Estimates, from a fitted model

ML-estimated band gap [electronvolts]
In0.22Ga0.78N, 2.6
trigonal Y2Cs2CO2 (space group No. 164), 1.6
Nd3SmIr3O12, 0.35
EuC2Cl8, 3.5
Zn0.2Mg0.8CO3, 6.4
PdSbOCl2, 1.7
Ge0.8Mn0.2S2, 2.8
NaInIrTeO6, 2.0